Estimates from a network trained on simulations for materials that may not exist.

formula  symmetry  system  functional  remark  result
Te2Se  R3m  (01-12) surface plane, from the bulk band edges  ML-HSE06  -  ionisation energy 5.33 eV
YCaCu10 intermetallic  R3m  (11-23) surface plane  ML-r2SCAN  -  surface energy σ 1.40 J m⁻²
Ca2SrSO6  P-1  T = 300 K  ML-r2SCAN  -  lattice thermal conductivity κ_pure of isotopically pure material 2.06 W m⁻¹ K⁻¹
barium titanate/K0.5Na0.5SbO3 heterojunction on NdScO3(001)  -  -  an ML model of a dielectric-dependent hybrid+SOC  this method failed a lab check  hole barrier from BaTiO3 into K0.5Na0.5SbO3 0.69 eV
sodium tantalum tungsten nitride (NaTaWN4)  Pmn2_1  -  ML-r2SCAN, averaged at 300 K, over all directions  -  mean hole effective mass mh* 1.21 m0
niobium (110) [Im-3m]/Cu2HgSiTe4 (001) [I-42m] interface  -  -  ML-r2SCAN+rVV10 with HSE06 band edges  this method failed a lab check  Schottky barrier Φn 0.44 eV
single-layer zirconium nitride chloride/zirconium ditelluride  -  -  ML-r2SCAN+rVV10  -  unrelaxed W_sep 0.21 J m⁻²
a-Si21.3In9.1Sn4.5O65.2  -  -  ML-r2SCAN+rVV10  a learned potential made the glass  mass density 3.88 g cm⁻³
amorphous Ge36Si16Se31Te17  -  -  ML-r2SCAN+D3  a learned potential made the glass  energy of formation per atom -0.06 eV atom⁻¹
Nd2B2MoWO12  P21/c  at 300 K  ML-r2SCAN  -  lattice thermal conductivity κ_pure of isotopically pure material 2.09 W m⁻¹ K⁻¹
In6B  Pm  -  ML-r2SCAN  -  ρ(300 K) 26.1 μΩ cm
cesium silver zirconium telluride (CsAgZrTe3)  C2/m  -  ML-r2SCAN+rVV10  -  mh 0.44 m0
Bi8CoV7O32  P1  (011) surface  ML-r2SCAN  -  ionisation energy 6.65 eV
amorphous SiO2/HfO2 with an oxide layer of 75% P and 25% B  -  -  ML-r2SCAN  a learned potential made the glass; this method failed a lab check; the HfO2 is largely crystalline  threshold voltage shift ΔVth -0.428 V
Th3As4  R-3m  -  ML-r2SCAN+rVV10  -  predicted bandgap energy 0.21 eV
C11H12O4  Cc  -  ML-r2SCAN+rVV10  -  mh 9.6 m0